* LaDy₂TiNbAl₄ (space group P4): ML-r2SCAN G-modulus 47 GPa